## junction between In0.5Ga0.5As0.9375Sb0.0625 and In0.4375Al0.5625As0.3125P0.1875Sb0.5, (001) orientation, at the in-plane lattice constant of InP
ML-HSE06 with spin–orbit coupling results
remark: this method failed a lab check
hole barrier from the first layer into the second: -0.15 eV

## junction between InGaSb (In content 25%) and InAlSb (In content 62.5%), (110) orientation, at the in-plane lattice constant of GaSb
ML-HSE06 with spin–orbit coupling results
remark: this method failed a lab check
hole barrier from the first layer into the second: 0.02 eV

## junction between Al0.9375Ga0.0625As0.75Sb0.25 and Al0.875Ga0.125As0.1875P0.8125, (110) orientation, at the in-plane lattice constant of Ge
ML-HSE06 with spin–orbit coupling results
remark: this method failed a lab check
hole barrier from the first layer into the second: 0.77 eV

## CdSe0.3125Te0.6875/InAs0.4375P0.375Sb0.1875 on In0.75Al0.25Sb(110)
ML-HSE06 with spin–orbit coupling results
remark: this method failed a lab check
hole barrier from the first layer into the second: -0.47 eV

## junction between Al0.875Ga0.125As0.5625P0.4375 and In0.0625Al0.9375As0.25P0.75, (110) orientation, at the in-plane lattice constant of InP
ML-HSE06 with spin–orbit coupling results
remark: this method failed a lab check
hole barrier from the first layer into the second: 0.13 eV

## junction between AlGaAs (Al content 87.5%) and In0.0625Al0.625Ga0.3125As, (001) orientation, at the in-plane lattice constant of GaAs
ML-HSE06 with spin–orbit coupling results
remark: this method failed a lab check
hole barrier from the first layer into the second: -0.18 eV

## Ge/GaAs0.875P0.125 on GaAs(110)
ML-HSE06 with spin–orbit coupling results
remark: this method failed a lab check
hole barrier from the first layer into the second: 0.63 eV

## junction between AlGaAs (Al content 31.25%) and AlAsSb (Sb content 12.5%), (001) orientation, at the in-plane lattice constant of GaAs
ML-HSE06 with spin–orbit coupling results
remark: this method failed a lab check
hole barrier from the first layer into the second: 0.11 eV

## junction between Al0.5625Ga0.4375P0.25Sb0.75 and Al0.625Ga0.375As0.75Sb0.25, (001) orientation, at the in-plane lattice constant of GaAs0.1875Sb0.8125
ML-HSE06 with spin–orbit coupling results
remark: this method failed a lab check
hole barrier from the first layer into the second: 0.14 eV

## In0.9375Ga0.0625As/Hg0.3125Zn0.375Cd0.3125Te on GaSb(110)
ML-HSE06 with spin–orbit coupling results
remark: this method failed a lab check
hole barrier from the first layer into the second: -0.27 eV

## Al0.5Ga0.5P/In0.3125Ga0.6875P on GaP(001)
ML-HSE06 with spin–orbit coupling results
remark: this method failed a lab check
hole barrier from the first layer into the second: -0.44 eV

## junction between InAlP (In content 50%) and AlPAs (As content 18.75%), (001) orientation, at the in-plane lattice constant of InAs
ML-HSE06 with spin–orbit coupling results
remark: this method failed a lab check
hole barrier from the first layer into the second: -0.06 eV